Predictions of a model fitted to DFT for possibly hypothetical materials (not calculations)

yttrium zirconium nitride YZrN (space group C2/m, monoclinic) by ML-r²SCAN → universal elastic anisotropy index 2.9
KCu2H3S2O10 (space group P21/m) by ML-r2SCAN shifted to the HSE06 gap → predicted offset of the absorption onset above the band gap 0.046 eV
Ag(100) on top of TlBiS2(10-14), fit 2 by ML-r2SCAN+rVV10 → interfacial dipole 0.46 eV
GaSeCl (space group Pnnm) by ML-r2SCAN+rVV10 → F_vib(298 K) -27 meV per atom
Cu2Ba2TeSF2 (space group P4mm, tetragonal) by ML-r2SCAN + spin-orbit coupling → spin splitting Δ_CB 0.0 meV
NpSbSe4O12 (space group P21/c, monoclinic) by ML-r2SCAN shifted to the HSE06 gap → ideal solar cell efficiency for a 0.5 μm thick absorber with direct absorption only 4.2 %
ZnCr4CdS8 (space group P321) by ML-r2SCAN shifted to the HSE06 gap → optical birefringence (λ → ∞) 0.0262
intermetallic Sr4Ir3 (space group R-3m, rhombohedral) by ML-r²SCAN → electronic density of states at the Fermi level N(E_F) 0.67 per eV per atom